Machine-learning estimates, not calculations

SnO [P4/nmm], interstitial N diffusion, tetragonal, charge +1 | surrogate r2SCAN | kinetic barrier to long-range diffusion: 1.25 eV
rock-salt MgO, Pt on interstitial sites in charge state +2 | ML-r2SCAN | migration barrier: 1.24 eV
θ-Al2O3, interstitial Sn with charge +2 | ML-r2SCAN | hopping barrier for long-range diffusion: 1.2 eV
InP [F-43m], W interstitial carrying total charge 0, zinc-blende | surrogate r2SCAN | migration barrier: 1.12 eV
BeO, Sc on Be moving with a neighbouring V_Be [-1], wurtzite | estimated r2SCAN | diffusion barrier: 2.32 eV
InGaAs2 [P-4m2], interstitially diffusing Zn in charge state 0, ordered zinc-blende | ML-HSE06 | migration energy: 0.54 eV
orthorhombic YF3, Co interstitial, q = +2 | ML-predicted r2SCAN | kinetic barrier to long-range diffusion: 1.59 eV
CaF2 [Fm-3m], Ta in interstitial configuration [+2], fluorite-type | surrogate HSE06 | energy barrier for diffusion (excluding formation): 2.31 eV
ZnTe [F-43m], vacancy-mediated Y diffusion, zinc-blende, on Zn's site, paired with a vacancy of Zn, charge -1 | ML-r2SCAN | migration barrier: 1.47 eV
GaP [F-43m], vacancy-mediated tungsten diffusion, zinc-blende, on Ga's site, paired with a vacancy of Ga, charge 0 | estimated r2SCAN | rate-limiting migration barrier: 2.36 eV
polar orthorhombic HfO2, P(i) in the +3 charge state | ML-HSE06 | migration barrier: 1.57 eV
Ru [P63/mmc], I(Ru) diffusing via V(Ru), hcp | ML-estimated r2SCAN | energy barrier for diffusion (excluding formation): 2.38 eV